| Compound | Theory | Remark | n at 633 nm |
|---|---|---|---|
| amorphous Si44Al35B21 oxide | ML-r²SCAN with HSE06's shift | a learned potential made the glass; this method failed a lab check | 1.513 |
| amorphous Si44Li32Sr24 oxide | ML-r²SCAN with HSE06's shift | a learned potential made the glass; this method failed a lab check | 1.601 |
| amorphous Al80Ta20 oxide | ML-r²SCAN with HSE06's shift | a learned potential made the glass; this method failed a lab check | 1.796 |
| amorphous Si71Al23Y6 oxynitride with 28% N | ML-r²SCAN with HSE06's shift | a learned potential made the glass; this method failed a lab check | 1.708 |
| amorphous Ti29Zr24Hf23Lu24 oxide | ML-r²SCAN with HSE06's shift | a learned potential made the glass; this method failed a lab check | 2.163 |
| melt-quenched amorphous LuNbAlHfOx (Lu:Nb:Al:Hf = 29:28:27:16) | ML-r²SCAN with HSE06's shift | a learned potential made the glass; this method failed a lab check | 2.007 |
| Hf17.7Ti9.3Si6.3O66.7 glass | ML-r²SCAN with HSE06's shift | a learned potential made the glass; this method failed a lab check | 2.050 |
| amorphous In65Zn23Sn12 oxide | ML-r²SCAN with HSE06's shift | a learned potential made the glass; this method failed a lab check | 2.141 |
| amorphous Si44Ag44Hf7In5 oxide | ML-r²SCAN with HSE06's shift | a learned potential made the glass; this method failed a lab check | 1.834 |
| amorphous Se36Al33P31 oxide | ML-r²SCAN with HSE06's shift | a learned potential made the glass; this method failed a lab check | 1.658 |
| amorphous Si36La33Y23B8 oxide | ML-r²SCAN with HSE06's shift | a learned potential made the glass; this method failed a lab check | 1.829 |
| amorphous Mg84Zn10Al6 oxide | ML-r²SCAN with HSE06's shift | a learned potential made the glass; this method failed a lab check | 1.732 |
| melt-quenched amorphous silicon sodium oxide (Na/(Si+Na) = 0.2) | ML-r²SCAN with HSE06's shift | a learned potential made the glass; this method failed a lab check | 1.475 |
| amorphous Fe51La25Si24 oxide | ML-r²SCAN with HSE06's shift | a learned potential made the glass; this method failed a lab check | 1.922 |
| melt-quenched amorphous silicon calcium zirconium oxide (Ca/(Si+Ca+Zr) = 0.18, Zr/(Si+Ca+Zr) = 0.06) | ML-r²SCAN with HSE06's shift | a learned potential made the glass; this method failed a lab check | 1.562 |
| melt-quenched amorphous HfZrLaOx (Hf:Zr:La = 50:33:17) | ML-r²SCAN with HSE06's shift | a learned potential made the glass; this method failed a lab check | 2.112 |
| melt-quenched amorphous ZrTiBaOx (Zr:Ti:Ba = 49:43:8) | ML-r²SCAN with HSE06's shift | a learned potential made the glass; this method failed a lab check | 2.228 |
| melt-quenched amorphous PSiNbOx (P:Si:Nb = 42:32:26) | ML-r²SCAN with HSE06's shift | a learned potential made the glass; this method failed a lab check | 1.691 |
| melt-quenched amorphous ZnZrHfTiOx (Zn:Zr:Hf:Ti = 42:40:15:3) | ML-r²SCAN with HSE06's shift | a learned potential made the glass; this method failed a lab check | 2.106 |
| melt-quenched amorphous Cu–Nb–H (51 at.% Cu, 44 at.% Nb and 5 at.% H, 2.543 g/cc) | ML-r²SCAN with HSE06's shift | a learned potential made the glass; this method failed a lab check | 2.67 |
| melt-quenched amorphous HfAlMgTiOx (Hf:Al:Mg:Ti = 56:27:10:7) | ML-r²SCAN with HSE06's shift | a learned potential made the glass; this method failed a lab check | 1.990 |
| melt-quenched amorphous Si-Y-O-N (cation ratio Si:Y = 74:26, N/(N+O) = 0.4) | ML-r²SCAN with HSE06's shift | a learned potential made the glass; this method failed a lab check | 1.853 |
| amorphous Hf54Al22Y13La11 oxide | ML-r²SCAN with HSE06's shift | a learned potential made the glass; this method failed a lab check | 1.995 |
| amorphous B84Zr16 oxynitride with 55% N | ML-r²SCAN with HSE06's shift | a learned potential made the glass; this method failed a lab check | 1.908 |